Estimated by a model fitted to DFT

Compound, Case, Method, Remark, Transition level above valence band (-1/-2) [eV]
wurtzite AlN, Fe on Al's site next to Re on Al's site, surrogate HSE06, shallow levels aren't counted, 5.07